| formula | functional | remark | barrier height for holes going from GaSb to In0.6875Al0.3125As [eV] |
|---|---|---|---|
| GaSb–In0.6875Al0.3125As heterointerface on a (001) InP substrate | ML-HSE06 + SOC | this method failed a lab check | 1.0 |